Machine-learning estimates, not calculations

## orthorhombic Y4C5(110) grown on monoclinic Nb2O5(111)
ML-estimated r²SCAN+rVV10 results
remark: this method failed a lab check: work of separation
work of separation: 2.26 J/m²

## Ir(001)/BiOCl(001) (matlockite structure) interface
ML-estimated r²SCAN+rVV10 results
remark: this method failed a lab check: a work of adhesion's change between two substrates
work of separation: 0.63 J/m²

## Au(111)/SiC(10−10) (4H structure) interface
ML-estimated r²SCAN+rVV10 results
remark: this method failed its lab check
work of separation: 2.53 J/m²

## cubic YAg(111) grown on hexagonal Na3Sb(0001)
ML-estimated r²SCAN+rVV10 results
remark: this method failed a lab check: work of separation
work of separation: 1.3 J/m²